Surrogate-model predictions (not simulated directly)

With ML-r²SCAN with HSE06's shift, we obtain for amorphous Si43In33W20Ge4 oxide (remark: a learned potential made the glass; this method failed a lab check) a predicted Tauc band gap of 4.38 eV.
With ML-r2SCAN meta-GGA, we obtain for Cr4NiIn (P4/mcc) a plasma frequency ωp of 1.93 eV.
Calculations on Cu2MnSnSe3S (Cm) with ML-HSE06 hybrid DFT yield a predicted band gap of 0.98 eV.
Calculations on a Sb2Te3(01-111) slab (R-3m) (from the bulk band edges) with ML-r²SCAN+rVV10 yield an ionization potential (IP) of 4.56 eV.
Calculations on cubic TlCl(110) grown on tetragonal CuGaS2(110) with ML-r²SCAN+rVV10 with HSE06 band edges yield a valence band offset Ev(film) − Ev(substrate) of -1.35 eV.
Calculations on the point defect O_i in Sr3Mg2Ge2O9 (P-42m) with ML-HSE06 hybrid DFT (remark: further charges may be stable) yield an ε(0/+) − Ev of 0.89 eV.
With ML-HSE06 hybrid DFT, we obtain for a C14H28Li4O20(011) slab (P-1) (from the bulk band edges) an ionization potential (IP) of 6.90 eV.
With an ML model of an optimally tuned hybrid with spin-orbit coupling, we obtain for Cs2ZrBr6 (Fm-3m) a predicted band gap of 5.30 eV.
With an ML model of a learned potential, we obtain for amorphous Ge14As6Sb24S56 (at.%) a mass density ρm of 3.63 g/cm^3.
With ML-r²SCAN+rVV10 with HSE06 band edges, we obtain for monoclinic Bi2Se3O10(110) grown on tetragonal HfO2(101) a valence band offset Ev(film) − Ev(substrate) of -0.04 eV.
Calculations on Pm-3m TaIr3(100) on P63/mmc SrAgP(10-10) with ML-r²SCAN+rVV10 with HSE06 band edges (remark: this method failed a lab check) yield an n-type SBH of 1.00 eV.
With ML-r²SCAN+rVV10, we obtain for Cu(VO3)2 (P21/c) a compression modulus of 64 GPa.
With ML-r2SCAN meta-GGA, we obtain for amorphous (Ga2O3)0.67(Y2O3)0.33 (remark: a learned potential made the glass) a ΔEf of -2.70 eV atom⁻¹.
Calculations on Ba4MgNiW2O12 (Fm-3m) with ML-r²SCAN+U+rVV10 yield an effective mass of a hole (m*h) of 2.72 m0.
Calculations on Na2Mn2S3 (P42/n) with ML-HSE06 hybrid DFT yield an optical dielectric constant of 4.40.
With ML-HSE06 hybrid DFT, we obtain for the point defect Nb_Si in Mg2Si2As3P (C2) (remark: further charges may be stable) an ε(-/0) − Ev of 1.63 eV.
Calculations on AgAlSnSe4 (I-4) with ML-HSE06 hybrid DFT yield a predicted band gap of 2.04 eV.
Calculations on Rb3HBrI (P21/m) with ML-r²SCAN+rVV10 yield an effective mass of electrons of 0.61 m0.
Calculations on MgC6 (P6/mmm) with ML-r2SCAN meta-GGA yield an electrical resistivity at 300 K of 10.1 μΩ-cm.
Calculations on BaCaPrBiO6 (P-1) with ML-r²SCAN+rVV10 yield a G-modulus of 56 GPa.
Calculations on SiO2/HfO2 (amorphous, oxide dipole layer with La/Pb = 75/25) with ML-r2SCAN meta-GGA (remark: a learned potential made the glass; this method failed a lab check; the HfO2 is largely crystalline) yield a Vth change of -0.739 V.
Calculations on AuAl15Sb12Si4 (R3m) with ML-r²SCAN+rVV10 yield a G-modulus of 31.2 GPa.
Calculations on the Al0.8125In0.1875N/Ga0.875Al0.125N heterojunction on a (0001) In0.125Ga0.875N substrate with ML-HSE06 with spin–orbit coupling (remark: this method failed a lab check) yield a valence band offset Ev(first layer) − Ev(second layer) of -0.27 eV.
With ML-RPBE, we obtain for the (100) surface of Hf2ZrNi2 (P4/mbm) a ΔE_H (RPBE) of -0.86 eV.